# Neural-network predictions for materials that may not exist

H6 O6 Pt1 Sr2 (space group P-3)
functional: ML-r2SCAN+rVV10 shifted to the HSE06 gap
no(589 nm): 1.87